Estimated by a model fitted to DFT

1. diamond-cubic Ge, calcium substitutional paired with a vanadium substitutional: ML-estimated HSE06 (remark: shallow levels aren't counted) (+/-) CTL above the VBM 0.11 eV